Estimates, from a fitted model

For each compound: ML-estimated fundamental gap [electron volts]; ML-estimated high-frequency permittivity
Ba5Ti4O13: 3.4 4.88
BiOCl0.54Br0.46: 2.9 6.0
Ca3Ti2Si3Be0.06O11.94: 1.7 3.30
Sr2H3Cl: 3.2 3.84
In0.6Ga0.4Sb: 0.33 15.0
LiTaTe3: 0.21 14.7
Ag6.8Cu1.2GeO6: 1.5 5.9
Te3Tm2: 1.1 9.3
NaTa2PS10: 2.0 5.5
Mg0.2Zn0.8Se: 2.9 5.6
YTmS2O8: 7.3 2.99
MoMn1.94Ba0.06P12: 0.18 18.0
Si0.059Ge0.926Sn0.0141Tl0.0009: 0.68 16.5
S3Ti0.52Zr0.48: 1.4 8.2
In0.371Yb0.159Ga0.37Al0.1As: 0.9 11.6
K0.9Na0.1H: 4.9 2.60
PrLu0.97In0.03Se3: 1.5 7.8
K0.6Rb0.4BiS2: 1.4 7.7
In0.68Ga0.32P [P63mc]: 1.7 9.1
BaCu2GeTe4: 0.9 10.2
Ba4Si2Se9: 2.7 5.4
RbCuPSe2.99S0.01 [Cmcm]: 1.8 5.6
GaAs0.91Bi0.09: 0.9 12.4
ZnSF: 2.9 4.03